formula & symmetry & system & method & result \\
\hline
orthorhombic RhPbIO₆ & Aem2 & - & ML-r2SCAN & density of states effective mass of holes 7.7 m₀ \\
cubic rubidium hexachlorotitanate(IV) (Rb₂TiCl₆) & Fm3̄m & (110) face & ML-r2SCAN+rVV10 & ESS − EV (filled surface states) 0.168 eV \\